Provenance: each value below was estimated by a machine-learned model emulating the named method, and none was calculated or measured. Some random noise has been added.

For the La_Y–Li_Y pair in cubic Y₂O₃, ML-HSE06 gives the complex binding energy (positive = bound) for neutral pair from neutral constituents as 0.3 eV.
Going by ML-HSE06, the binding energy E$_b$ (neutral defects, energy cost of separating the pair) for a pair made of a Fe-on-Ge substitution and a Hf-on-Ge substitution in α-quartz germanium oxide (P3$_1$21) should be about 1.0 eV.
If ML-r2SCAN+rVV10 is used for the interface between Rh(111) and Sr-terminated SrHfO3(101) containing 1.3e15 B atoms per square centimetre (remark: this method failed a lab check: a work of adhesion's change between two substrates), the resulting relaxed separation energy per unit area is 2.25 J m⁻².
Note that the ML-r2SCAN+rVV10 relaxed separation work for Hf-terminated SrHfO3(101) covered first with 9.0 atoms of Cl per square nanometre and then with Sn(100) (remark: this method failed a lab check: a work of adhesion's change between two substrates) is 1.09 J m⁻².
At the ML-HSE06 level, the pairing energy (neutral pair from neutral constituents, positive means attraction) for the Ca–Cu complex (Ca_Si–Cu_Si) in diamond cubic elemental silicon is 1.9 eV.
Density functional theory with ML-r2SCAN puts the interface segregation energy (lowest-energy interface site minus semiconductor bulk site) for the As-on-Ge substitution sitting between the EuSi2 (ThSi2 type) film and the Ge(110) surface (remark: an idealized interface) at -1.80 eV.
The predicted interface segregation energy (lowest-energy interface site minus semiconductor bulk site) for a single Bi atom replacing Si placed at the MoN (rock salt)-on-Si(110) interface (remark: an idealized interface), using ML-r2SCAN, is about 0.0 eV.
For the dopant segregation energy of an interstitial N atom at the interface of Si(111) with an overlayer of V3Sn (relaxed from COD 1540204) (remark: an idealized interface), ML-r2SCAN yields about -1.38 eV.
Next is the C-on-Si substitution at the interface between LaCu2 and Si(100) (remark: an idealized interface), where ML-r2SCAN puts the segregation energy (minimum dopant energy over interface sites minus its energy within the semiconductor) at -1.5 eV.
Entry for one Mn atom adsorbed on the sheet in the first coordination shell of an adsorbed Ni atom in ML WSe2: ML-HSE06 binding energy (cost of moving the two defects far apart, all species neutral) = 2.02 eV.
For Ag(111)/rock salt-structured TaN(001) with 12.3 O atoms per square nanometre between film and substrate (remark: not checked against measurements), we find the ML-r2SCAN relaxed adhesion energy (work per area to split the interface, minimized over which surface keeps the impurity) to be 0.0 J m⁻².
The value we adopt for the ML-r2SCAN interfacial segregation energy of a single W interstitial where YS meets Si(111) (remark: an idealized interface) is about -0.77 eV.
For one B atom in an interstitial position attached to a vacancy decorated with three Te on adjacent substitutional sites in diamond cubic Si, the attachment energy (one extra neutral interstitial joining a neutral cluster, positive if bound) at the ML-HSE06 level of theory is about 1.9 eV.
ML-r2SCAN predicts the segregation energy (negative when the best interface site is more stable than a site inside the semiconductor) for Zn on the Si sublattice at the interface that SiGe(100) forms with a-Ti0.8B0.2O1.63N0.18 (remark: an idealized interface; a learned potential made the glass) to be -0.03 eV.
Q: What is the ML-r2SCAN interface segregation energy (lowest-energy interface site minus semiconductor bulk site) for the Ni_i defect located at the Si(111)/CoSi boundary (remark: an idealized interface)? A: -1.2 eV.
